README: all listed values are machine-learned estimates of what the stated method would give and should not be cited as calculations or measurements. Some random noise has been added.

The value we adopt for the ML-predicted r2SCAN segregation energy (final minus initial energy as the dopant leaves the semiconductor interior for the best interface site) of P on the Ge sublattice at an interface site in the amorphous TiZrO4/Ge(001) stack (remark: an idealized interface; a learned potential made the glass) is -1.10 eV.
Result for Sb(0001)/TaN-ended TaN(11-21) (ε-TaN structure) with 2.9 atoms/nm² of Al between film and substrate (remark: not checked against measurements), ML-predicted r2SCAN level, relaxed adhesion energy (work per area to split the interface, minimized over which surface keeps the impurity): about 1.0 J/m2.
The entry for a complex of one vacancy and one Al and one Sn on adjoining lattice sites in germanium records the ML-predicted HSE06 overall cluster binding energy (all species neutral, positive when more stable than the fully separated parts) as about 1.50 eV.
Note on a single Bi atom replacing Ge next to a single Zn atom replacing Ge in SiGe (F-43m): binding energy (separated minus paired, all defects neutral) with ML-predicted HSE06 is about 1.5 eV.
ML-predicted HSE06 predicts the neutral complex binding energy for a single Sr atom replacing Si next to one Ta atom in an interstitial position in Si (Fd-3m) to be about 2.6 eV.
System: SiGe with the Hf-on-Ge substitution sitting right next to Be at a site normally held by Ge (remark: all defects neutral); functional: ML-predicted HSE06; defect-defect binding energy: about 0.25 eV.
The ML-predicted r2SCAN prediction for the work of adhesion (energy per area to part the interface into relaxed surfaces, leaving the impurity where the energy is lower) of the Sn(100)/Nb2O5(111) (B-type pentoxide structure) interface with 3.0e14 H atoms per square centimetre (remark: not checked against measurements) is 0.0 J/m².
With the ML-predicted r2SCAN functional, the interface segregation energy for the HfMo2 (relaxed from COD 1522747)/Si(110) heterointerface hosting N on a host lattice site (remark: an idealized interface) works out to about -2.96 eV.
In ML-predicted r2SCAN, the impurity-modified work of separation associated with Ta-ended tungsten carbide-type TaN(10-11) coated with Ag(111), with a sheet density of 5.3e14 O atoms per cm² at the boundary (remark: not checked against measurements) is 0.83 J/m².
We consider the W(110)-on-AlF3(01-12) (rhombohedral trifluoride structure) interface carrying Cl at a dose of 8.3e14 cm^-2 (remark: this method failed a lab check: a work of adhesion's change between two substrates), for which the ML-predicted r2SCAN+rVV10 relaxed work of separation (cost per unit area of detaching the film, with the impurity on the more favourable face) is 0.4 J/m2.
ML-predicted HSE06 puts the binding energy (separated minus paired, all defects neutral) for one B atom in place of a host W atom next to Au occupying one W site in WSe2 (P63/mmc) at 1.4 eV.
Turning to Se occupying one As site with Li at a site normally held by Ga as its nearest neighbour in In0.5Ga0.5As, with In and Ga in alternate (001) planes (the real alloy is mostly random), the ML-predicted HSE06 binding energy (separated minus paired, all defects neutral) amounts to 1.7 eV.
When the Hf_Si substitutional defect and the In_Si substitutional defect on neighbouring sites in SiGe, ordered as zinc blende (the real alloy is random) is treated with ML-predicted HSE06, the defect binding energy (pair and separate parts all uncharged, positive means bound) is 0.32 eV.
Evaluating the relaxed film-substrate work of separation for the Bi(0001)/Ta2Si(101) (CuAl2 structure) interface after the addition of 13.1 atoms of Mn per square nanometre (remark: not checked against measurements) with ML-predicted r2SCAN gives 2.37 J/m².
In this work, the bulk-to-interface transfer energy (dopant energy at the best interface site minus that in the semiconductor) for an extra Ru atom between lattice sites at the interface between Au (fcc) and Si(110) (remark: an idealized interface) at the ML-predicted r2SCAN level is -1.5 eV.
Within ML-predicted r2SCAN, the interface segregation energy (lowest-energy interface site minus semiconductor bulk site) for Be on a host lattice site at the plane of contact between Ir2Si and Ge(001) (remark: an idealized interface) comes to about -0.9 eV.
Evaluating the binding energy (neutral pair relative to its separate neutral parts, positive if bound) for one C atom in place of a host O atom in the first coordination shell of Br occupying one O site in rock-salt MgO with ML-predicted HSE06 gives 4.7 eV.
